Rough figures, taken from calculations and perturbed at random

{"compound": "Hf0.5Zr0.5O2 in hafnia's polar orthorhombic form, with Hf and Zr in alternate (001) planes", "system": "Al on Hf's site next to C on O's site", "method": "approximate HSE06", "pair binding energy (Al_Hf(-1) + C_O(+1) → Al_Hf–C_O(0)) [eV]": 1.2}
{"compound": "4H-SiC", "space_group": "P63mc", "system": "nearest-neighbour configuration of S substituting for C and N on the C sublattice", "method": "approximate HSE06", "transition level above valence band (+2/+1) [eV]": 1.87}
{"compound": "wurtzite ZnO", "system": "N substituting for O next to N in place of one O atom", "method": "approximate HSE06", "transition level for -1/-2 relative to the VBM [eV]": 2.1}
{"compound": "β-Si3N4", "system": "first-neighbour pair formed by substitutional Mg on the Si site and the H interstitial", "method": "approximate HSE06", "binding energy, neutral complex from neutral partners [eV]": 4.1}
{"compound": "α-Al2O3", "system": "La on Al's site next to Mg on Al's site", "method": "approximate HSE06", "transition level above valence band (0/-1) [eV]": 1.84}
{"compound": "wurtzite GaN", "system": "Mg replacing a Ga atom paired with a Zn_Ga substitution", "method": "approximate HSE06", "energy gain upon Mg_Ga(-1) + Zn_Ga(-1) → Mg_Ga–Zn_Ga(-2) [eV]": -0.31}
{"compound": "monoclinic HfO2", "system": "S on O's site next to interstitial H", "method": "approximate HSE06", "remark": "a level of S_O–H_i may be missing", "binding energy (attraction positive) for S_O(0) + H_i(-1) → S_O–H_i(-1) [eV]": 0.07}
{"compound": "hafnon, HfSiO4", "system": "nearest-neighbour configuration of the Si vacancy and a vacancy on the O sublattice", "method": "approximate HSE06", "remark": "the host may rearrange around v_O–v_Si(+1); v_O–v_Si can rearrange into a lower defect; v_Si can rearrange into a lower defect", "energy lowering upon pairing, v_O(+2) + v_Si(-1) → v_O–v_Si(+1) [eV]": 4.38}
{"compound": "h-BN", "space_group": "P63/mmc", "system": "one Be atom in place of a host B atom and a single C atom replacing N side by side", "method": "approximate HSE06", "charge-conserving binding energy for Be_B(-1) + C_N(0) → Be_B–C_N(-1) [eV]": -0.76}
{"compound": "ZnTe", "space_group": "F-43m", "system": "substitutional Al on the Zn sublattice diffusing with a Zn vacancy [-1], zinc-blende", "method": "approximate r2SCAN", "hopping barrier for long-range diffusion (in all three dimensions) [eV]": 1.45}
{"compound": "diamond cubic Si", "space_group": "Fd-3m", "system": "selenium in place of one silicon atom next to interstitial nickel", "method": "approximate HSE06", "binding energy with the Fermi level at the conduction band's bottom [eV]": 0.16}
{"compound": "monoclinic ZrO2", "system": "one Ti atom in place of a host Zr atom immediately neighbouring the O_i defect", "method": "approximate HSE06", "binding energy (positive if they attract) (Ti_Zr(0) + O_i(+1) → Ti_Zr–O_i(+1)) [eV]": 0.14}
{"compound": "Nb", "space_group": "Im-3m", "system": "Al substituting Nb and migrating via a Nb vacancy, bcc", "method": "approximate r2SCAN", "hopping barrier for long-range diffusion (in all three dimensions) [eV]": 0.45}
{"compound": "alpha-quartz SiO2", "system": "substitutional Ga on the Si sublattice beside C substituting for O", "method": "approximate HSE06", "remark": "C_O–Ga_Si can rearrange into a lower defect", "position of the 0/-1 level above the VBM [eV]": 4.64}
{"compound": "cuprite Cu2O", "system": "O vacancy beside a Na atom occupying a Cu site", "method": "approximate HSE06", "binding energy for E_F pinned at mid-gap [eV]": -0.78}
{"compound": "zinc-blende GaAs", "space_group": "F-43m", "system": "nearest-neighbour configuration of the In-on-Ga substitution and a single Ga atom replacing As", "method": "approximate HSE06", "binding energy for Ga_As(-2) + In_Ga(0) → Ga_As–In_Ga(-2) [eV]": -0.12}
{"compound": "WSe2", "space_group": "P63/mmc", "system": "N migration by the vacancy mechanism, bulk 2H, on Se's site, paired with a vacancy of Se, charge +1", "method": "approximate HSE06", "kinetic barrier to long-range diffusion (within the (0 0 1) plane) [eV]": 3.19}
{"compound": "rutile SnO2", "system": "Ga on Sn's site next to Sb on Sn's site", "method": "approximate HSE06", "binding energy (positive if they attract) (Ga_Sn(+1) + Sb_Sn(+1) → Ga_Sn–Sb_Sn(+2)) [eV]": -0.73}
{"compound": "AlN", "system": "B interstitial carrying total charge -1, wurtzite, unpaired electrons: 2", "method": "approximate r2SCAN", "remark": "If the spin changes on the way, to 0 unpaired electrons, the barrier in r2SCAN could be as low as 0.70 eV; In HSE06 the form with 0 unpaired electrons is 0.08 eV lower, and its own barrier is 0.64 eV", "hopping barrier for long-range diffusion (within the (0 0 1) plane) [eV]": 1.94}
{"compound": "quartz-type GeO2", "system": "interstitial Pt atoms [+2]", "method": "approximate r2SCAN", "long-range migration barrier (along [0 0 1]) [eV]": 1.38}
{"compound": "hexagonal La2O3", "system": "zirconium substituting for lanthanum paired with a vacancy on the lanthanum site", "method": "approximate HSE06", "remark": "the host may rearrange around Zr_La–v_La(+1); the host may rearrange around v_La(0)", "binding energy of the pair in charge state +1 [eV]": 0.78}
{"compound": "SiGe, ordered as zinc blende (the real alloy is random)", "system": "Sb_Si-O_i complex", "method": "approximate HSE06", "defect-pair binding energy for Sb_Si(+1) + O_i(0) + 2 e⁻ → Sb_Si–O_i(-1) [eV]": -0.03}
{"compound": "InGaZnO4", "system": "He in interstitial configuration in charge state 0, ordered crystalline", "method": "approximate r2SCAN", "migration barrier (along [0 1 0]) [eV]": 0.74}
{"compound": "LaAlO3", "system": "Cl_int, q = +1, rhombohedral", "method": "approximate r2SCAN", "rate-limiting migration barrier (in all three dimensions) [eV]": 1.9}